Crystal  Space group  Case  Functional  Remark  Result
CaGa2Ni3SbRu  R3m, No. 160  (10-11) slab  ML-r²SCAN+rVV10  -  WF 3.92 eV
ScSnF7  P21/c  -  ML-r²SCAN+rVV10, quasi-harmonic to first order  -  mean linear thermal expansion coefficient at 300 K from r2SCAN 14.8 ppm/°C
BaSr2Sc2O6  I4/mmm, No. 139  -  ML-r2SCAN meta-GGA  without LO-TO splitting  highest-frequency Γ mode without LO–TO splitting 661 cm^-1
Li4InGa3Te8  P-4, No. 81  -  ML-HSE06 hybrid DFT  -  estimated band gap Eg 2.37 eV
AgCuZnSnTe4  I-4, No. 82  point defect Li(Zn)  ML-r²SCAN+rVV10 with HSE06 band edges  further charges may be stable  transition level ε(0/-) measured from the VBM 0.04 eV
Ca2BiFeO6  P2_1/c, No. 14  -  ML-r2SCAN meta-GGA  without LO-TO splitting  highest-frequency Γ mode without LO–TO splitting 643 cm^-1
Cu2CdSiSe2S2  C2  Cu migration by the vacancy mechanism, charge: 1, path: the easiest  ML-HSE06 on a learned potential's paths  -  diffusion barrier 0.86 eV
Mg2Be2TeO7  I4mm, No. 107  -  ML-G0W0 with spin-orbit coupling  -  estimated band gap Eg 5.35 eV
PAs2S4  C2, No. 5  -  ML-r²SCAN+rVV10  -  estimated band gap Eg 1.94 eV
CsGaSnS4  P2/c, No. 13  -  ML-r²SCAN+rVV10  -  hole effective mass 1.57 m₀
MnZrO4  P21/c  at 300 K  ML-r²SCAN+U  -  isotopically pure κph 10.1 W m⁻¹ K⁻¹
TiTaFeRu  P4mm  (001) surface  ML-r2SCAN meta-GGA  -  WF 3.81 eV